# Machine-learning estimates for possibly hypothetical materials

## amorphous gallium-tellurium-sulfur (28 at.% Ga, 27 at.% Te and 45 at.% S)
ML-r²SCAN with HSE06's shift results
remark: a learned potential made the glass; this method failed a lab check
estimated Tauc-plot optical bandgap: 0.95 eV